Estimates, from a fitted model

# ML-estimated band gap [eV]; ML-estimated Young's modulus E [GPa]; ML-estimated bulk modulus [gigapascals]
InY<sub>4</sub>SbS<sub>9</sub> = 2.0 76 63
RbVCs<sub>2</sub>S<sub>4</sub> = 2.4 18 17.4
SnTaSe<sub>4</sub> = 0.73 53 42.8
V<sub>3</sub>La<sub>2</sub>H<sub>3</sub>O<sub>9</sub> = 1.3 150 111
LaMg1.3VZn0.7N4 = 2.2 160 118
LiGe<sub>2</sub>P<sub>3</sub> = 1.8 80 59
Mn<sub>0.8</sub>Cu<sub>0.2</sub>O = 2.1 130 139
Cu<sub>3</sub>Tl<sub>2</sub>Cs<sub>8</sub>Br<sub>12</sub>Cl<sub>8</sub> = 1.5 15 13.4
Sn<sub>0.9</sub>Si<sub>0.1</sub>Se<sub>2</sub> = 1.3 39 29.9
Zn0.96Mn0.04Ga2Se4 (I-42m) = 2.3 66 47.8
Dy<sub>2</sub>CaO<sub>4</sub> = 5.4 160 120
Cr<sub>2</sub>O<sub>2.91</sub>Te<sub>0.09</sub> = 2.7 270 218
BeBr (F-43m) = 4.7 35 24.1
Ag2AuAsS4 = 1.6 32 41.0
Ge<sub>0.34</sub>Sn<sub>0.66</sub>O<sub>2</sub> = 3.9 280 217
SrCl<sub>1.8</sub>Br<sub>0.2</sub> = 7.2 39 35.8
AlVCoO5 = 2.1 160 117
Ca<sub>0.7</sub>Ba<sub>0.3</sub>Sc<sub>2</sub>O<sub>4</sub> = 5.4 200 148
MgSn<sub>0.4</sub>Hf<sub>0.6</sub>B<sub>2</sub>O<sub>6</sub> = 5.5 210 156
NaRb<sub>2</sub>As = 0.67 18 16.3
Cu<sub>1.5</sub>Ag<sub>0.5</sub>Se = 0.71 48 74
Ag<sub>11</sub>CsO<sub>16</sub>V<sub>4</sub> = 2.1 36 64
NaCoSe<sub>2</sub>F<sub>8</sub> = 3.7 38 27.2
Sr<sub>5</sub>Nd<sub>14</sub>O<sub>26</sub> = 4.8 140 117